Surrogate-model predictions

Within ML-predicted r2SCAN+rVV10, the MgPd(110)/W₂C(101) interface is found to have a work of separation of 3.1 J/m2.
Within ML-predicted r2SCAN+rVV10, I-43d Bi4Si3O12(110) on Pm-3m Sr3BiN(110) is found to have a work of separation of 1.6 J/m2.
the Hf₃Ge₂(110)/HfS₃(001) interface was studied in ML-predicted r2SCAN+rVV10 (remark: this method failed a lab check: work of separation), where its work of separation equals 2.5 J/m2.
the Ni₃Sn₄(100)/GaS(0001) interface was studied in ML-predicted r2SCAN+rVV10 (remark: this method failed a lab check: work of separation), where its work of separation equals 1 J/m2.
Ir(001) on SnO2(100) (rutile structure) was studied in ML-predicted r2SCAN+rVV10 (remark: this method failed a lab check: a work of adhesion's change between two substrates), where its work of separation equals 2.4 J/m2.
Within ML-predicted r2SCAN+rVV10, the IrGe(011)/LaRh(001) interface is found to have a work of separation of 3.3 J/m2.
Within ML-predicted r2SCAN+rVV10, the Nb₃Te(110)/PbTi₃O₇(100) interface (remark: this method failed a lab check: work of separation) is found to have a work of separation of 2.3 J/m2.
the Al-terminated Ti₂AlN(0001)/Ni(111) interface was studied in ML-predicted r2SCAN+rVV10 (remark: this method has passed no lab check, and failed one on pairs that react), where its work of separation equals 4.5 J/m2.